Approximate values: calculated results with some random noise added.

Applied to a defect pair of S on the O site and Li on the Ga site in beta-gallium sesquioxide, approximate HSE06 hybrid DFT gives the pairing energy (positive means attraction) for neutral pair from neutral constituents as about 2.63 eV.
Result for a defect pair of a Si monovacancy and O on the N site in β-trisilicon tetranitride (remark: the host may rearrange around O_N–v_Si(0); O_N–v_Si can rearrange into a lower defect; the host may rearrange around O_N(0); v_Si can rearrange into a lower defect), approximate HSE06 hybrid DFT level, pairing energy (positive means attraction) for neutral pair from neutral constituents: about 5.63 eV.
The approximate HSE06 hybrid DFT value of the pairing energy (positive means attraction) for neutral pair from neutral constituents for P on Si's site next to S on C's site in 4H-SiC (P63mc) is about 0.9 eV.
With the approximate HSE06 hybrid DFT functional, the pairing energy (positive means attraction) for neutral pair from neutral constituents for Mg on Ga's site next to S on As's site in zinc-blende GaAs (F-43m) works out to about 2.61 eV.
The approximate HSE06 hybrid DFT result for the pairing energy (positive means attraction) for neutral pair from neutral constituents of C on As's site next to interstitial H in cubic BAs (F-43m) is about 2.49 eV.
The table lists the approximate HSE06 hybrid DFT pairing energy (positive means attraction) for neutral pair from neutral constituents for a defect pair of interstitial F and In on a lattice site in diamond-cubic germanium as about 0.68 eV.
The approximate HSE06 hybrid DFT data give the pairing energy (positive means attraction) for neutral pair from neutral constituents for a defect pair of Y on the Hf site and W on the Hf site in hafnium zirconate (#7, long-range-ordered alloy) as about 3.51 eV.
For a defect pair of an O monovacancy and Al on the Ti site in antiferrodistortive strontium titanium trioxide (remark: sensitive to the host's soft mode; the perfect host can distort, which the reference lacks), the pairing energy (positive means attraction) for neutral pair from neutral constituents expected from approximate HSE06 hybrid DFT is about 3.24 eV.
With approximate HSE06 hybrid DFT, the pairing energy (positive means attraction) for neutral pair from neutral constituents for a defect pair of a N monovacancy and F on the O site in sinoite (disilicon dinitride oxide) (remark: F_O–v_N(0) can rearrange into a lower defect; F_O–v_N can rearrange into a lower defect; the host may rearrange around F_O(0); v_N(0) can rearrange into a lower defect; v_N can rearrange into a lower defect) is 2.31 eV.
Density functional theory with approximate HSE06 hybrid DFT puts the pairing energy (positive means attraction) for neutral pair from neutral constituents for a defect pair of a Mg monovacancy and F on the O site in rock-salt magnesium monoxide at about 7.09 eV.
Approximate HSE06 hybrid DFT puts the pairing energy (positive means attraction) for neutral pair from neutral constituents for a defect pair of a N self-interstitial and interstitial H in wurtzite gallium mononitride (#186) at about 3.16 eV.
System: a defect pair of interstitial F and Ca on the Zr site in m-zirconium(IV) oxide (remark: Ca_Zr–F_i(-1) can rearrange into a lower defect; the host may rearrange around Ca_Zr–F_i(-1); Ca_Zr–F_i can rearrange into a lower defect; the host may rearrange around Ca_Zr(0); the host may rearrange around F_i(0); F_i can rearrange into a lower defect); functional: approximate HSE06 hybrid DFT; pairing energy (positive means attraction) for neutral pair from neutral constituents: 0.61 eV.
[approximate HSE06 hybrid DFT] The pairing energy (positive means attraction) for neutral pair from neutral constituents for a defect pair of interstitial H and Ag on the Zn site in cubic zinc monosulfide is 3.1 eV.
For reference, the approximate HSE06 hybrid DFT pairing energy (positive means attraction) for neutral pair from neutral constituents for a defect pair of Zr on the Ga site and Ge on the Ga site in β-gallium sesquioxide is -0.26 eV.
Within approximate HSE06 hybrid DFT, the pairing energy (positive means attraction) for neutral pair from neutral constituents for a defect pair of Nb on the Hf site and N on the O site in monoclinic hafnium(IV) oxide comes to 3.5 eV.
For the pairing energy (positive means attraction) for neutral pair from neutral constituents for a defect pair of interstitial H and Sc on the Zr site in baddeleyite (zirconium(IV) oxide), the approximate HSE06 hybrid DFT value is about 4.8 eV.
